Neural-network predictions for known or invented materials (not first-principles results):

When a-SiO2-TiO2 (molar ratio 68:32) is calculated with ML-r2SCAN (remark: a learned potential made the glass), the low-frequency dielectric constant is 6.37.
We ran ML-r2SCAN on amorphous Ta66Hf22Al12 oxide (remark: a learned potential made the glass) and found that its low-frequency dielectric constant is 16.6.
We ran ML-r2SCAN on a-La2O3–MgO–SrO (60 mol% La2O3, 32 mol% MgO, 8 mol% SrO) (remark: a learned potential made the glass) and found that its low-frequency dielectric constant is 24.1.
When a-Al2O3-Nb2O5 (molar ratio 82:18) is calculated with ML-r2SCAN (remark: a learned potential made the glass), the low-frequency dielectric constant is 11.2.
We ran ML-r2SCAN on amorphous Se72Zn22Sn6 oxide (remark: a learned potential made the glass) and found that its low-frequency dielectric constant is 9.4.
We ran ML-r2SCAN on a-SnO2–SiO2–In2O3 (46.9 mol% SnO2, 38.9 mol% SiO2, 14.3 mol% In2O3) (remark: a learned potential made the glass) and found that its low-frequency dielectric constant is 10.8.
We ran ML-r2SCAN on a-Sb35Nb25Si21Se19 (remark: a learned potential made the glass) and found that its low-frequency dielectric constant is 22.1.
We ran ML-r2SCAN on a-Al0.78Ba0.22O0.56N0.56 (remark: a learned potential made the glass) and found that its low-frequency dielectric constant is 11.4.